Approximate values from a learned model for real and hypothetical materials.

At the ML-r²SCANh level, RbV4Te2O13 (P21/c) shows a static dielectric constant of 10.8.
According to ML-DFT-r2SCAN, YAl$_7$N$_8$ (Cm) has a static dielectric constant of 9.7.
At the ML-r²SCAN+U and HSE06 level, Mg17CoO18 (P-3m1) shows a static dielectric constant of 9.5.
According to ML-DFT-HSE06, BaNbReO$_7$ (P2$_1$) has a static dielectric constant of 14.6.